Surrogate-model predictions

formula	theory	remark	result
cubic LaSn3(111) on a hexagonal Tc(0001) substrate	ML-predicted r2SCAN+rVV10	-	separation work 2.87 J m⁻²
fcc Pd(111) on a hexagonal La(0001) substrate	ML-predicted r2SCAN+rVV10	-	separation work 4.27 J m⁻²
tetragonal WSi2(001) on a hexagonal Ti2AlC(0001) substrate	ML-predicted r2SCAN+rVV10	-	separation work 4.84 J m⁻²
Im-3m Nb(110) on Cmc21 WP2(111)	ML-predicted r2SCAN+rVV10	-	separation work 4.06 J m⁻²
CdSb-type ZnAs(010) on an orthorhombic BaZnF4(110) substrate	ML-predicted r2SCAN+rVV10	-	separation work 0.57 J m⁻²
rutile IrO2(110) on a rock-salt TbAs(100) substrate	ML-predicted r2SCAN+rVV10	-	separation work 2.66 J m⁻²
Ce(001) on Hf-ended HfB2(0001) (aluminium diboride structure)	ML-predicted r2SCAN+rVV10	this method has passed no lab check, and failed one on pairs that react	ideal work of separation (W_sep) 2.95 J m⁻²
β-Mo2N(101) on a trigonal Ag2F(01-11) substrate	ML-predicted r2SCAN+rVV10	-	separation work 3.08 J m⁻²
TiSi2(001) (Fddd) on a trigonal CaCd2Sb2(0001) substrate	ML-predicted r2SCAN+rVV10	this method failed a lab check: work of separation	separation work 1.51 J m⁻²
tetragonal BiOI(001) on a tetragonal LaCuOSe(101) substrate	ML-predicted r2SCAN+rVV10	-	separation work 0.4 J m⁻²
cubic Nb3Sn(110) on a rhombohedral RbSmO2(10-14) substrate	ML-predicted r2SCAN+rVV10	this method failed a lab check: work of separation	separation work 1.46 J m⁻²
rhombohedral Ni3C(10-14) on a cubic PbTe(100) substrate	ML-predicted r2SCAN+rVV10	this method failed a lab check: work of separation	separation work 1.97 J m⁻²
Pnma PtGe(001) on Pnma Sn2S3(001)	ML-predicted r2SCAN+rVV10	this method failed a lab check: work of separation	separation work 0.63 J m⁻²
cubic PrB6(111) on an orthorhombic Ni3B(010) substrate	ML-predicted r2SCAN+rVV10	-	separation work 3.58 J m⁻²
cubic CdF2(110) on a post-perovskite CaPtO3(110) substrate	ML-predicted r2SCAN+rVV10	-	separation work 1.62 J m⁻²
orthorhombic Cr3C2(101) on a rhombohedral NaScO2(0001) substrate	ML-predicted r2SCAN+rVV10	this method failed a lab check: work of separation	separation work 0.61 J m⁻²
cubic RbBr(100) on a tetragonal Cu2WS4(001) substrate	ML-predicted r2SCAN+rVV10	-	separation work 0.17 J m⁻²
cubic RuAl(110) on a hexagonal ScB2(10-11) substrate	ML-predicted r2SCAN+rVV10	-	separation work 3.96 J m⁻²
tetragonal Y2BiO2(001) on an orthorhombic IrGe(001) substrate	ML-predicted r2SCAN+rVV10	-	separation work 2.67 J m⁻²
Al(111) on Zr-ended SrZrO3(101) (orthorhombic perovskite structure)	ML-predicted r2SCAN+rVV10	this method failed a lab check: a work of adhesion's change between two substrates	ideal work of separation (W_sep) 1.23 J m⁻²
Pm-3m Ni3Ge(110) on I41/amd YPO4(110)	ML-predicted r2SCAN+rVV10	this method failed a lab check: work of separation	separation work 1.3 J m⁻²
fcc Al(111) on a hexagonal MoN(10-10) substrate	ML-predicted r2SCAN+rVV10	-	separation work 2.55 J m⁻²
cubic MgAg(100) on a rock-salt InTe(100) substrate	ML-predicted r2SCAN+rVV10	-	separation work 1.18 J m⁻²
Fm-3m CaTe(100) on Pnma MgB4(101)	ML-predicted r2SCAN+rVV10	-	separation work 1.04 J m⁻²